These calculated values have been blurred a little, so none is exact.

Density functional theory with approximate r2SCAN+rVV10 puts the interface separation energy for the cubic CaTe(100)/cubic CdS(110) interface at about 0.4 J/m².
As for the cubic Mo3Ga(111)/InSe(0001) [P-6m2] interface (remark: this method failed a lab check: work of separation), the interface separation energy with approximate r2SCAN+rVV10 comes out at 1.4 J/m².
For the monoclinic TaSb2(001)/6H SiC(0001)B interface (remark: this method failed a lab check: work of separation), we find the approximate r2SCAN+rVV10 interface separation energy to be about 3.09 J/m².
For the interface separation energy for the hexagonal Co(0001)/fcc Pt(111) interface, the approximate r2SCAN+rVV10 value is 4.58 J/m².
The approximate r2SCAN+rVV10 result for the interface separation energy of the SiC(100) [F-43m]/tetragonal Cu2CdSiTe4(001) interface is about 2.3 J/m².
In the case of the α-Cr2O3(0001)/trigonal MgAl2C2(0001) interface, the interface separation energy from approximate r2SCAN+rVV10 is about 1.4 J/m².
The approximate r2SCAN+rVV10 number for the work of interfacial separation per unit area of the TiN(001)/B-terminated W2B(001) interface is about 2.01 J/m².
We report the approximate r2SCAN+rVV10 interface separation energy for the hexagonal Co(10-11)/hexagonal MnAs(10-10) interface as 2.68 J/m².
Modelling the tetragonal YSi2(101)/hexagonal Sc2O2S(0001) interface (remark: this method failed a lab check: work of separation) with approximate r2SCAN+rVV10, one finds that the interface separation energy is 0.82 J/m².
Checked the approximate r2SCAN+rVV10 interface separation energy for P6/mmm YSi2(10-11) on P21/m ZrSe3(001) (remark: this method failed a lab check: work of separation) and got about 0.72 J/m².
With exchange and correlation described by approximate r2SCAN+rVV10, the interface separation energy for the hexagonal Tc(0001)/orthorhombic Si2N2O(110) interface (remark: this method failed a lab check: work of separation) is about 2.6 J/m².
